{"formula": "monoclinic YGeTaO6", "sg": "P21/c, monoclinic", "xc": "ML-r2SCAN meta-GGA", "electronic permittivity": 4.12}
{"formula": "a-HfSiO4 with a Ga3Cr overlayer", "xc": "ML-r2SCAN meta-GGA", "remark": "a learned potential made the glass", "unrelaxed work of separation [J/m²]": 0.41}
{"formula": "amorphous Y24.3Si10.3Al6.6O42.3N16.5", "xc": "ML-r2SCAN meta-GGA", "remark": "a learned potential made the glass", "formation energy [eV/atom]": -2.89}
{"formula": "a-Hf0.5Ta0.5O1.37N0.59/MoTe2 monolayer gate stack", "xc": "ML-r2SCAN with hybrid band edges", "remark": "a learned potential made the glass; this method failed a lab check", "electron barrier [eV]": 0.62}
{"formula": "tetragonal Ca2RuO6 (calcium ruthenium oxide)", "sg": "P42/mnm, tetragonal", "xc": "ML-r2SCAN meta-GGA", "remark": "without LO-TO splitting", "top optical phonon [cm⁻¹]": 787}
{"formula": "La3In/Si(111) metal-semiconductor junction", "xc": "ML-r2SCAN with HSE06 band edges", "remark": "this method failed a lab check", "electron barrier [eV]": 0.29}
{"formula": "triclinic CsAl3In3(NO2)F20", "sg": "P-1, triclinic", "xc": "ML-r2SCAN meta-GGA", "bulk modulus [GPa]": 32.4}
{"formula": "glassy titanium germanium zirconium oxide (Ge/(Ti+Ge+Zr) = 0.17, Zr/(Ti+Ge+Zr) = 0.05)", "xc": "ML-r2SCAN meta-GGA", "remark": "a learned potential made the glass", "static dielectric constant": 23.7}